Learned estimates of DFT results for materials that may not exist

When Pd on the In site in InP (space group #216) (Δμ at the growth limit of lowest defect ΔH_f) is calculated with ML-r2SCAN+rVV10 with HSE06 band edges (remark: further charges may be stable), the energy of defect formation with the Fermi level at the gap centre is 2.48 eV.
When a H interstitial defect in LiZnInS₃ (space group #160) is calculated with an ML model of the study of a defect (r2SCAN, against HSE06's band edges) (remark: further charges may be stable), the defect formation energy at mid-gap under the most favorable growth conditions is 1.15 eV.
We ran an ML model of the study of a defect (r2SCAN+rVV10, against HSE06's band edges) on an I interstitial defect in ordered Ga₀.₅Al₀.₅Te (space group #160) (remark: further charges may be stable) and found that its defect formation energy at mid-gap under the most favorable growth conditions is 2.18 eV.
We ran ML-r2SCAN with HSE06 band edges on K vacancy in K6OCl4 (space group R-3c) (in the growth that favours it most) (remark: further charges may be stable) and found that its energy of defect formation with the Fermi level at the gap centre is 0.48 eV.